Sc2CsBr7 (Fmm2) by ML-r2SCAN+rVV10 -> static dielectric constant 7.7
GeTc2O6 (P-31m), temperature: 300 by ML-r²SCAN -> lattice contribution to the thermal conductivity at 300 K (directional average, single isotope per element, r2SCAN + BTE) 32 W/(m·K)
La2Si2O7 (C2/m), H_O, defect formation energy minimized over growth conditions by ML-r2SCAN with HSE06 band edges (remark: further charges may be stable) -> E_form (EF at midgap) 0.69 eV
Pnma YCuS2(100) on P3121 Te(10-10) by ML-r2SCAN+rVV10 with HSE06 band edges -> hole barrier from YCuS2 into Te -1.12 eV
Sb(0001) on TeO2(100) (paratellurite structure) by ML-r2SCAN+rVV10 with HSE06 band edges -> φBn 1.94 eV
Pb2MgO3 (Pnma), Mg_Pb, defect formation energy minimized over growth conditions by ML-r2SCAN with HSE06 band edges (remark: further charges may be stable) -> E_form (EF at midgap) 1.04 eV
Tb2Re2PdPb2Br2O12 (I41/acd) by ML-r²SCAN -> electron effective mass m* 3.7 m_0
Mg3ScSi4 (Pmm2) by ML-GGA-PBEsol -> room-temperature resistivity 24.3 micro-ohm cm
ScGdO3 (P4/mmm) by ML-HSE -> ΔHf -3.53 eV atom⁻¹
amorphous Zr0.6Al0.4O1.8 on AlGaAs2 by ML-r2SCAN with hybrid band edges (remark: a learned potential made the glass; this method failed a lab check) -> CBO (Zr0.6Al0.4O1.8 relative to AlGaAs2) 1.12 eV
Sc in Ni at 750 K by ML-r²SCAN -> grain boundary segregation free energy -0.91 eV
ScGeF7 (P2_1) by ML-r²SCAN -> static dielectric constant 7.4
RuAl(110)/W5Si3(101) (W5Si3 structure) by ML-r2SCAN+rVV10 (remark: this method failed a lab check) -> separation work 4.35 J/m²
P6_3mc InN(10-10) on a Fm-3m BaTe(100) substrate by ML-r2SCAN+rVV10 with HSE06 band edges -> hole barrier from InN into BaTe -0.34 eV
Ti4CaSe9 (Cc) by ML-r²SCAN -> compression modulus 30.4 GPa
stack of two VIrTe4 monolayers by ML-r2SCAN+rVV10 (remark: this method failed a lab check) -> work of adhesion (Wad) 0.413 J/m²
H3AgSn2O6 (C2/m) by ML-r2SCANh (remark: without LO-TO splitting) -> highest phonon wavenumber at q = 0 (without LO–TO splitting) 2753 1/cm
W(110) on NaTaO3(001) (orthorhombic perovskite structure) by ML-r2SCAN+rVV10 (remark: this method failed a lab check) -> separation work 1.89 J/m²
RhRuVTi (P4mm) by ML-r²SCAN -> compression modulus 220 GPa
amorphous Si77Fe17B6 oxynitride with 41% N by ML-r2SCAN with HSE06's shift (remark: a learned potential made the glass; this method failed a lab check) -> estimated Tauc gap energy ET 4.14 eV
Cu(111) on HfC(001) (rock salt structure) by ML-r2SCAN+rVV10 (remark: this method failed a lab check) -> separation work 2.50 J/m²
Hg8Ag4YLa3F32 (I-4m2), temperature: 300 by ML-r²SCAN -> lattice contribution to the thermal conductivity at 300 K (directional average, single isotope per element, r2SCAN + BTE) 0.90 W/(m·K)
Im-3m Fe(110) on Fd-3m ZnAl2S4(110) by ML-r2SCAN+rVV10 (remark: this method failed a lab check) -> ideal work of separation (W_sep) 1.67 J/m²
Si0.15625Ge0.78125Sn0.0625–Si0.15625Ge0.84375 heterointerface on GaAs(001) by ML-HSE06 with spin–orbit coupling (remark: this method failed a lab check) -> electron barrier from Si0.15625Ge0.78125Sn0.0625 into Si0.15625Ge0.84375 0.01 eV
Fr2WOF6 (Cm) by ML-r2SCAN+U+rVV10 -> estimated bandgap energy 4.90 eV
Rh(111)/Zr-ended CaZrO3(010) (orthorhombic perovskite structure) by ML-r2SCAN+rVV10 with HSE06 band edges -> φBn 2.71 eV
P4_2/mnm TiO2(100) on a Fm-3m K2PdCl6(111) substrate by ML-r2SCAN+rVV10 with HSE06 band edges -> hole barrier from TiO2 into K2PdCl6 -0.24 eV
a-Ge42Se23Ga18Te17 by ML-r2SCAN+rVV10 (remark: a learned potential made the glass) -> modulus of elasticity in tension 44.8 GPa
Tl3PaGe6Se6S8 (P-1) by ML-r2SCAN+rVV10 -> electron effective mass m* 7.9 m_0
crystalline TiZrC2 on amorphous ZrO2 with 4.5 O/nm² between them by ML-r²SCAN (remark: a learned potential made the glass) -> work of separation W_sep without relaxation 4.19 J/m²
Pt3Mg4O10 (Pbca) by ML-r²SCAN -> lattice contribution to the thermal conductivity at 300 K (directional average, single isotope per element, r2SCAN + BTE) 12.1 W/(m·K)
(10-13)-oriented BaRbSb surface (P6_3/mmc), from the bulk band edges by ML-HSE -> valence band maximum below the vacuum level 2.44 eV